Estimates, from a fitted model

# ML-estimated fundamental gap [electron-volts]; ML-estimated melting temperature T_m [K]; ML-estimated static dielectric constant; ML-estimated volume per atom [Å³]
GaAs<sub>0.73</sub>P<sub>0.27</sub> is 1.74 1400 12.5 21.9
Bi<sub>7</sub>Nb<sub>2</sub>AsO<sub>18</sub> is 3.04 1300 57 14.59
TiNa<sub>2</sub>O<sub>3</sub> is 4.18 1300 10.8 13.04
Ag<sub>2</sub>BeSiTe<sub>4</sub> is 1.84 1000 10.1 27.1
NiC<sub>2</sub>S<sub>2</sub>O<sub>2</sub> is 2.47 790 5.9 15.64
Zn<sub>2</sub>CsBBr<sub>2</sub>O<sub>3</sub> is 5.95 1000 5.00 24.0
Ga<sub>0.9</sub>Te<sub>0.15</sub>As<sub>1.1</sub> is 1.13 1200 14.2 23.5
orthorhombic Fe<sub>0.97</sub>Mn<sub>0.03</sub>Te<sub>2</sub> (Pnnm) is 0.35 1300 26.5 21.5
In<sub>4</sub>Ba<sub>5</sub>Te<sub>4</sub>O<sub>7</sub> is 1.85 1500 14.8 24.0
FeAlPt<sub>2</sub>O<sub>8</sub> is 1.10 1400 13.1 10.23
triclinic PdTl<sub>4</sub>S<sub>4</sub> (P-1) is 1.12 720 24.9 25.4
GaCdAgSe<sub>3</sub> is 1.70 1200 10.0 25.7
Cu<sub>12</sub>Sc<sub>3.95</sub>Cr<sub>0.05</sub>S<sub>13</sub> is 1.04 1400 15.4 16.70
Sb<sub>2</sub>InClO<sub>4</sub> is 2.79 1100 19.0 16.35
Ba0.94Be0.06Se is 3.28 1900 11.5 34.4
Pb0.8Cd0.2I2 is 2.53 670 17.5 39.9
rhombohedral Ag<sub>3</sub>PS<sub>3</sub> (R3c) is 2.37 820 15.6 20.6
Zn5Ge2N6 is 2.34 1700 11.2 11.63
Tl0.92Cs0.08CrO3 is 1.47 1600 32.0 11.74
Lu<sub>0.36</sub>Fe<sub>1.64</sub>O<sub>3</sub> is 1.86 1800 20.4 10.85
Au<sub>6</sub>Cu<sub>4</sub>AlDyO<sub>16</sub> is 1.35 1300 13.1 11.91
CsRhPbS4 is 1.22 1000 14.0 26.8
Sr<sub>2.06</sub>Er<sub>0.37</sub>Ge<sub>0.63</sub>Sb<sub>2.94</sub>O<sub>8</sub> is 3.35 1300 11.5 16.70
Na<sub>2.94</sub>Li<sub>0.06</sub>Bi is 0.20 950 15.6 30.5